Predictions of a model fitted to DFT for materials that may not exist (not first-principles results)

We ran ML-r²SCAN on Pt₂AlGe₆ (Pc) and found that its phonon-limited resistivity at 300 K is 49 μΩ cm.
When the SrWO₄ (101) (I4₁/a)/AlGa₃N₄ (010) (Cm) [wurtzite (11-20)] heterojunction is calculated with ML-r2SCAN+rVV10 with HSE06 band edges, the valence offset (film less substrate) is -1.85 eV.